| compound | symmetry | functional | interband ε2 (5 eV) |
|---|---|---|---|
| Ga₁₂RhHf₄ | Im3̄m, cubic | ML-r2SCAN | 11.7 |
| Ca₃Si₄B₃Ir₅RuPt₃ | P4mm, tetragonal | ML-r2SCAN | 7.85 |